Surrogate-model predictions

Task: estimate the ML-r2SCAN+rVV10 result for the BiVO$_{4}$(010) (C2/c)/ScN(100) (Fm-3m) interface.
Answer: interface separation energy 1.1 J/m^2

Q: What does ML-r2SCAN+rVV10 give for the TiSi$_{2}$(010) (Fddd)/PrOI(001) (P4/nmm) interface (remark: this method failed a lab check: work of separation)?
A: The interface separation energy is 0.3 J/m^2.

Q: What does ML-r2SCAN+rVV10 give for the MoC(10-10) (P-6m2)/MgBe$_{2}$N$_{2}$(10-11) (P-3m1) interface (remark: this method failed a lab check: work of separation)?
A: The interface separation energy is 1 J/m^2.

Q: What does ML-r2SCAN+rVV10 give for the MgPd(111) (Pm-3m)/Co$_{2}$MnGa(110) (Fm-3m) interface?
A: The interface separation energy is 3 J/m^2.

Q: What does ML-r2SCAN+rVV10 give for the Hf$_{3}$Te$_{2}$(001) (I4/mmm)/Ca$_{2}$Sn(001) (Pnma) interface (remark: this method failed a lab check: work of separation)?
A: The interface separation energy is 0.6 J/m^2.

Q: What does ML-r2SCAN+rVV10 give for the TaAs(001) (I4$_{1}$md)/PdGe(111) (Pnma) interface?
A: The interface separation energy is 3.3 J/m^2.

Task: estimate the ML-r2SCAN+rVV10 result for the Pt$_{3}$Te$_{4}$(0001) (R-3m)/MoC(10-10) (P-6m2) interface.
Answer: interface separation energy 1.1 J/m^2

Q: What does ML-r2SCAN+rVV10 give for the Ca$_{3}$BiN(110) (Pm-3m)/ThO$_{2}$(110) (Fm-3m) interface?
A: The interface separation energy is 1.6 J/m^2.

Task: estimate the ML-r2SCAN+rVV10 result for the CoAl(110) (Pm-3m)/Mo$_{2}$GaC(10-12) (P6$_{3}$/mmc) interface.
Answer: interface separation energy 3.1 J/m^2

Q: What does ML-r2SCAN+rVV10 give for the HfTe$_{3}$(001) (P2$_{1}$/m)/Sr$_{2}$TiO$_{4}$(001) (I4/mmm) interface (remark: this method failed a lab check: work of separation)?
A: The interface separation energy is 0.5 J/m^2.

Task: estimate the ML-r2SCAN+rVV10 result for the SrPd$_{5}$(10-10) (P6/mmm)/LiTl(100) (Pm-3m) interface.
Answer: interface separation energy 2.8 J/m^2

Task: estimate the ML-r2SCAN+rVV10 result for the YGe(111) (Cmcm)/Ca$_{3}$AsN(100) (Pnma) interface (remark: this method failed a lab check: work of separation).
Answer: interface separation energy 1 J/m^2

Q: What does ML-r2SCAN+rVV10 give for La(111) on TiO2(001) (anatase structure) (remark: this method failed a lab check: a work of adhesion's change between two substrates)?
A: The work of interfacial separation per unit area is 2.1 J/m^2.

Task: estimate the ML-r2SCAN+rVV10 result for the DyH$_{2}$(110) (Fm-3m)/FeRh(110) (Pm-3m) interface.
Answer: interface separation energy 2.3 J/m^2

Q: What does ML-r2SCAN+rVV10 give for P213 PtAl(100) on Pnma Ni2Si(101)?
A: The interface separation energy is 3.1 J/m^2.

Task: estimate the ML-r2SCAN+rVV10 result for the Ti(0001) (P6$_{3}$/mmc)/Nb$_{5}$N$_{6}$(0001) (P6$_{3}$/mcm) interface.
Answer: interface separation energy 5.8 J/m^2

Q: What does ML-r2SCAN+rVV10 give for the NbGa$_{3}$(001) (I4/mmm)/Ti$_{2}$AlN(0001) (P6$_{3}$/mmc) interface?
A: The interface separation energy is 4.4 J/m^2.

Task: estimate the ML-r2SCAN+rVV10 result for the MnBi(10-10) (P6$_{3}$/mmc)/AgGaSe$_{2}$(101) (I-42d) interface (remark: this method failed a lab check: work of separation).
Answer: interface separation energy 0.7 J/m^2

Q: What does ML-r2SCAN+rVV10 give for Fd-3m ScNi2(111) on P-3m1 ZrTe2(0001)?
A: The interface separation energy is 1.5 J/m^2.

Q: What does ML-r2SCAN+rVV10 give for the LaPt$_{2}$(110) (Fd-3m)/VRh$_{3}$(100) (Pm-3m) interface?
A: The interface separation energy is 3.7 J/m^2.

Q: What does ML-r2SCAN+rVV10 give for the Ru(0001) (P6$_{3}$/mmc)/ScB$_{12}$(111) (Fm-3m) interface?
A: The interface separation energy is 5.8 J/m^2.

Task: estimate the ML-r2SCAN+rVV10 result for I4/mcm Mo5Si3(110) on Fm-3m KI(100) (remark: this method failed a lab check: work of separation).
Answer: interface separation energy 0.5 J/m^2

Task: estimate the ML-r2SCAN+rVV10 result for the NbBO$_{4}$(100) (I4$_{1}$/amd)/K$_{3}$Sb(10-10) (P6$_{3}$/mmc) interface.
Answer: interface separation energy 0.7 J/m^2

Task: estimate the ML-r2SCAN+rVV10 result for C2/m NbSb2(10-1) on Fm-3m Al(100).
Answer: interface separation energy 1.1 J/m^2

Task: estimate the ML-r2SCAN+rVV10 result for the K$_{2}$PdCl$_{6}$(100) (Fm-3m)/PrOI(001) (P4/nmm) interface.
Answer: interface separation energy 0.2 J/m^2

Task: estimate the ML-r2SCAN+rVV10 result for the InGaAs$_{2}$(100) (P-4m2) [zincblende (110)]/CdSnP$_{2}$(101) (I-42d) interface.
Answer: interface separation energy 1 J/m^2

Q: What does ML-r2SCAN+rVV10 give for the LaCd(110) (Pm-3m)/Ba$_{3}$V$_{2}$O$_{8}$(0001) (R-3m) interface (remark: this method failed a lab check: work of separation)?
A: The interface separation energy is 0.7 J/m^2.

Task: estimate the ML-r2SCAN+rVV10 result for P63/mcm Hf5Ge3(10-10) on Cmcm ZrSi2(010).
Answer: interface separation energy 4.3 J/m^2

Q: What does ML-r2SCAN+rVV10 give for the ThGe(100) (Fm-3m)/GaS(0001) (P6$_{3}$/mmc) interface (remark: this method failed a lab check: work of separation)?
A: The interface separation energy is 0.5 J/m^2.

Task: estimate the ML-r2SCAN+rVV10 result for the SrTl(111) (Pm-3m)/Sb$_{2}$Te$_{3}$(0001) (R-3m) interface (remark: this method failed a lab check: work of separation).
Answer: interface separation energy 1 J/m^2

Q: What does ML-r2SCAN+rVV10 give for the V$_{3}$Ge(100) (Pm-3n)/InSe(0001) (P-6m2) interface (remark: this method failed a lab check: work of separation)?
A: The interface separation energy is 1.8 J/m^2.

Q: What does ML-r2SCAN+rVV10 give for the Nb$_{3}$Pt(100) (Pm-3n)/LaAlO$_{3}$(11-20) (R-3c) interface (remark: this method failed a lab check: work of separation)?
A: The interface separation energy is 2.1 J/m^2.